This document contains no calculations or measurements, only machine-learned estimates of what each named method would give. Some random noise has been added.

Estimated pair binding energy (energy of the isolated neutral defects minus that of the neutral pair) for SiC (F-43m) containing H occupying one C site and the La-on-Si substitution as nearest neighbours (ML-predicted HSE06): 2.94 eV.
Within the ML-predicted HSE06 approximation, the total binding energy (neutral cluster relative to all its separate neutral parts, positive if bound) for a cluster of two Mg and one Be substituted next to a vacancy in Ge (Fd-3m) takes the value about 3.3 eV.
The ML-predicted r2SCAN dopant segregation energy (best interface site relative to the semiconductor interior, negative if the interface is preferred) for one Ga atom in place of a host Si atom at the junction of ScRu and Si(111) (remark: an idealized interface) is about -1.01 eV.
In ML-predicted HSE06, the binding energy (cost of moving the two defects far apart, all species neutral) associated with the C_Ge substitutional defect and an interstitial Zr atom in adjacent positions in the germanium lattice is 0.8 eV.
The ML-predicted HSE06 prediction for the pairing energy (isolated neutral defects minus neutral pair, positive if bound) of the Ga_Sn substitutional defect and Sr on the Sn sublattice in adjacent positions in the litharge-type SnO lattice is 0.67 eV.
The table lists the ML-predicted r2SCAN segregation energy for an extra Ta atom between lattice sites at the Si(110) face beneath a layer of Pd2Ga (remark: an idealized interface) as -2.6 eV.
Density functional theory with ML-predicted HSE06 puts the pair stabilization energy (energy saved by combining two neutral defects into a neutral complex) for a single Re atom replacing Ge directly beside Ba occupying one Si site in SiGe, ordered as zinc blende (the real alloy is random) at 2.1 eV.
Estimated pair dissociation energy (energy needed to split the neutral pair into isolated neutral defects) for the nearest-neighbour pair of Zr occupying one Hf site and an extra Pd atom between lattice sites in polar orthorhombic HfO2 (ML-predicted HSE06): 0.7 eV.
The pair binding energy that ML-predicted HSE06 assigns to the vanadium interstitial adjacent to one Ag atom in an interstitial position in AlN (P63mc) (remark: all defects neutral) is 1.7 eV.
For one Ge atom in place of a host Si atom at the interface that Si(001) forms with Y5Sn3 (relaxed from COD 1527516) (remark: an idealized interface), ML-predicted r2SCAN gives the best-site segregation energy (interface minus semiconductor interior) as about -0.5 eV.
At the ML-predicted HSE06 level, the pair binding energy (neutral charge states, negative if unbound) for a complex of the Ag interstitial and substitutional Ge on the Si site at nearest-neighbour separation in Si is 0.1 eV.
For a single Br atom replacing N as a nearest neighbour of one Sb atom in place of a host N atom in bulk hexagonal BN, the ML-predicted HSE06 neutral binding energy (referenced to the two isolated neutral defects, positive if pairing is favoured) is 1.0 eV.
